## monoclinic LiNd<sub>2</sub>S<sub>3</sub> [C2/m, no. 12]
ML-r²SCAN results
bare plasma frequency ω<sub>pl</sub>: 3.39 eV

## Zr8FeRh3 [P4/mmm]
ML-r²SCAN results
bare plasma frequency ω<sub>pl</sub>: 3.68 eV

## tetragonal Y<sub>2</sub>PdAl<sub>8</sub> [P4/mmm, no. 123]
ML-r²SCAN results
bare plasma frequency ω<sub>pl</sub>: 4.85 eV

## NbRh4Ga6 [P-6m2]
ML-r²SCAN results
bare plasma frequency ω<sub>pl</sub>: 4.10 eV